These calculated values have been blurred a little, so none is exact.

Estimated upper bound to the energy barrier for migration in three dimensions for migration of the F interstitial in rutile titania (-1 charge state) (remark: In r2SCAN a form with the displaced host atom further from the guest, or the host further rearranged, lies up to 0.2 eV below the lowest compact form) (approximate DFT (r2SCAN)): about 0.5 eV.
The entry for Ca migration by the interstitial mechanism in HfO2 (Pca21, polar orthorhombic, charge +2) (remark: r2SCAN's barrier changed by +0.47 eV from the smaller supercell to the larger, so it may not be converged in the cell's size) records the approximate DFT (r2SCAN) activation barrier for migration along the (0 1 0) plane (upper bound) as about 2.3 eV.
The approximate DFT (r2SCAN) data give the upper bound to the energy barrier for migration in three dimensions for migration of the Cl interstitial in θ-aluminium oxide (+1 charge state) as about 2.2 eV.
What does approximate DFT (r2SCAN) give for the upper bound to the energy barrier for migration in three dimensions of migration of the Ru interstitial in monoclinic zirconium oxide (+4 charge state, unpaired electrons: 2)? about 2.9 eV.
Note on migration of the N interstitial in orthorhombic nickel monosilicide: upper bound to the energy barrier for migration in three dimensions with approximate DFT (r2SCAN) is about 0.49 eV.
